Every entry in this file is a machine-learned estimate of what the listed functional would return, not a calculated or measured result. Some random noise has been added.

Question: For Tl(0001)/ζ-Fe2N-type Mo2C(110) with an amount of S equivalent to 1.18 ML between film and substrate (remark: this method has passed no lab check, and failed one on pairs that react), what is the interfacial work of separation in ML-predicted r2SCAN+rVV10? Answer: 1.0 J/m².
ML-predicted r2SCAN+rVV10 predicts the interfacial work of separation (both surfaces relaxed, impurity retained by the one that binds it more strongly) for the Ru(0001)/delafossite-type PdCoO2(01-12) stack with 7.3 atoms of S per square nanometre between the layers (remark: this method has passed no lab check, and failed one on pairs that react) to be about 0.8 J/m².
As for Au(111) bonded to Mo-ended CuAl2-type Mo2B(001) with 11.4 atoms of Cl per square nanometre in between (remark: not checked against measurements), the work of separation after relaxation with ML-predicted r2SCAN comes out at about 0.1 J/m2.
If you need the relaxed separation work for Ag(111) on Ta3N5(110) (pseudobrookite structure) with S at 4.4 atoms per nm² where the two meet (remark: this method failed its lab check), ML-predicted r2SCAN+rVV10 gives 0.88 J/m².
The table lists the ML-predicted r2SCAN interfacial work of separation (both surfaces relaxed, impurity retained by the one that binds it more strongly) for the CuAu(101)/TiSi2(111) (C54 structure) interface after the addition of C at a coverage of 0.20 ML (remark: not checked against measurements) as about 1.5 J/m².
Our ML-predicted r2SCAN estimate of the work of adhesion (energy per area to part the interface into relaxed surfaces, leaving the impurity where the energy is lower) for the Cu(111)-on-orthorhombic perovskite-type LaGaO3(100) interface carrying N at a coverage of 0.50 ML (remark: not checked against measurements) is 0.14 J/m².
In ML-predicted r2SCAN, the relaxed work of separation associated with the interface between La(111) and B-ended aluminium diboride-type ZrB2(0001) containing 5.1e14 Cr atoms per square centimetre (remark: not checked against measurements) is about 4.0 J/m².
With ML-predicted r2SCAN, the work of adhesion (energy per area to part the interface into relaxed surfaces, leaving the impurity where the energy is lower) for the interface between Sb(0001) and W2B(101) (CuAl2 structure) containing a sheet density of 3.0e14 F atoms per cm² (remark: not checked against measurements) is 1.1 J/m².
Result for Fe(110) on O-ended delafossite-type PdCoO2(0001) with 5.8 atoms/nm² of Si where the two meet (remark: this method has passed no lab check, and failed one on pairs that react), ML-predicted r2SCAN+rVV10 level, work of adhesion (energy per area to part the interface into relaxed surfaces, leaving the impurity where the energy is lower): 3.4 J/m2.
